Task: estimate the ML-r2SCAN+rVV10 result for a film of FeAl3Si2 (110) on Si (111) (remark: this method failed a lab check).
Answer: interfacial work of separation 2.58 J m-2

Q: What does ML-r²SCAN give for the (011) surface plane of SrFe2S4 (Cccm)?
A: The ionization energy is 6.08 eV.

Q: What does ML-r2SCAN+rVV10 give for a film of Nb6C5 (021) on Fe2O3 (0001) (remark: this method failed a lab check)?
A: The interfacial work of separation is 2.95 J m-2.

Task: estimate the ML-r²SCAN result for the (01-12) surface plane of Nd2TeSe2 (P-3m1).
Answer: surface energy σ 0.45 J m-2

Q: What does ML-r2SCAN+rVV10 give for Im-3m Mo(110) on Fdd2 Au2O3(100) (remark: this method failed a lab check)?
A: The interfacial work of separation is 5.55 J m-2.

Task: estimate the ML-r²SCAN result for SiYON glass (31.8 at.% Si, 10 at.% Y, 17.5 at.% O and 40.7 at.% N) (remark: a learned potential made the glass).
Answer: εs 11.1

Q: What does ML-HSE06 give for WYSi (Fdd2)?
A: The estimated Eg is 0.00 eV.

Q: What does ML-r²SCAN give for Sr2InAu (P21/m)?
A: The unscreened plasma frequency is 2.98 eV.